Predictions of a model fitted to DFT for materials that may not exist (not simulated directly):

1. kesterite SnZnCuAgSe4, Ni incorporated on the Sn sublattice: ML-r2SCAN+rVV10 with HSE06 band edges (remark: further charges may be stable) (0/−1) level relative to the valence band maximum 0.34 eV
2. 2L-MnBi2Te4: ML-r2SCAN+rVV10 (remark: this method failed a lab check) separation energy per unit area 0.301 J/m2
3. NaTa0.25Nb0.75O3/BaSnO3 heterojunction on Sr0.5Ca0.5HfO3(001): an ML model of a dielectric-dependent hybrid with spin–orbit coupling (remark: this method failed a lab check) valence band lineup (first layer measured from the second layer) 0.66 eV
4. monoclinic MgS2 in P21: ML-r2SCAN+rVV10 (remark: without LO-TO splitting) ω_max(Γ) 476 cm^-1
5. tetragonal Pd5MgTe in P4/mmm, (001) facet: ML-PBEsol E_vac − E_F 5.01 eV
6. amorphous La96Ba4 oxide: ML-r2SCAN+rVV10 (remark: a learned potential made the glass) gravimetric density 6.14 g/cc
7. orthorhombic Au6Cu6Zr in Immm: ML-r2SCAN plasma energy ħω_p 4.57 eV
8. W(110)–1L-Bi2Se3 interface: ML-r2SCAN+rVV10 with HSE06 band edges (remark: this method failed a lab check) n-SBH -0.43 eV
9. Pb(100)–1L-arsenene interface: ML-r2SCAN+rVV10 with HSE06 band edges (remark: this method failed a lab check) n-SBH 0.62 eV
10. a-Cu0.53Zr0.47: ML-r2SCAN (remark: a learned potential made the glass) ΔE_form -0.04 eV/atom
11. orthorhombic Co4Hf3Sc in Pmmm, (012) facet: ML-r2SCAN E_vac − E_F 3.64 eV
12. InAsP (P content 56.25%)/InAsP (P content 87.5%) heterojunction on In0.625Al0.375As(001): ML-HSE06 with spin–orbit coupling (remark: this method failed a lab check) conduction band lineup (second layer measured from the first layer) 0.15 eV
13. monoclinic La3CuSi4SnTe9 in Pc: ML-r2SCAN incompressibility 37.5 GPa
14. tetragonal Mn4BaRbAs4 in P4/mmm, (001) facet: ML-r2SCAN E_vac − E_F 1.37 eV
15. cubic HoTe(100) on top of orthorhombic RuB2(001), coincidence cell 2: ML-r2SCAN+rVV10 (remark: this method failed a lab check) work of separation per unit area 2.37 J/m2
16. hexagonal Al6ScN7 in P63, (11-20) facet, from the bulk band edges: ML-HSE06 IP 6.06 eV
17. monoclinic Ga2CaO4, (100) facet, from the bulk band edges: ML-r2SCAN IP 6.82 eV
18. Ag3FeV2F6 in C2: ML-r2SCAN+U predicted bandgap energy 0.00 eV
19. K10Pd5I12Cl18 in Fm-3m: ML-HSE06 ion-clamped dielectric constant 4.88
20. melt-quenched amorphous Hf0.71W0.25La0.04O2.23: ML-r2SCAN (remark: a learned potential made the glass) zero-frequency dielectric constant 16.3
21. monoclinic NbO2F in P2/c, (10-1) facet: ML-r2SCAN+rVV10 IP 8.78 eV
22. a-Fe0.78Ga0.15B0.07: ML-r2SCAN (remark: a learned potential made the glass; the modulus is about 15% above a fully relaxed glass's) E-modulus 135 GPa
23. HfAu6Ge in I4/mmm: ML-r2SCAN plasma energy ħω_p 4.73 eV
24. monoclinic CdCu2GeSe2S2 in C2, for T = 300 K: ML-r2SCAN lattice thermal conductivity without isotope scattering 3.8 W/mK